Estimates for ideal, clean interfaces

{"compound": "MAX-phase Ti2GaN(0001) on trigonal Ag2F(10-10)", "method": "estimated r2SCAN+rVV10", "work of separation [J/m²]": 4.22}
{"compound": "Ce(111) bonded to PtSi(210) (MnP type)", "method": "estimated r2SCAN+rVV10", "remark": "this method has passed no lab check, and failed one on pairs that react", "work of separation [J/m²]": 3.11}
{"compound": "cubic InP(110) on orthorhombic LaInO3(110)", "method": "estimated r2SCAN+rVV10", "work of separation [J/m²]": 1.13}
{"compound": "cementite-type Cr3C(001) on tetragonal Co2B(101)", "method": "estimated r2SCAN+rVV10", "work of separation [J/m²]": 5.8}
{"compound": "orthorhombic Ni2Ge(001) on columbite MgNb2O6(110)", "method": "estimated r2SCAN+rVV10", "remark": "this method failed a lab check: work of separation", "work of separation [J/m²]": 1.36}
{"compound": "CsCl-type NdZn(110) on cubic YZn(111)", "method": "estimated r2SCAN+rVV10", "work of separation [J/m²]": 2.1}
{"compound": "I4/mmm Pr2O2Te(101) on R-3m Sr2NI(0001)", "method": "estimated r2SCAN+rVV10", "work of separation [J/m²]": 0.26}
{"compound": "cubic TaIr3(111) on orthorhombic Cr3C2(001)", "method": "estimated r2SCAN+rVV10", "work of separation [J/m²]": 5}